Estimated by a model fitted to DFT

estimated HSE06 gives the first-neighbour pair formed by substitutional S on the O site and one Cu atom in place of a host Hf atom in o-HfO2 [Pca21] a binding energy with the Fermi level at the host's own trapped hole's level of 3.19 eV.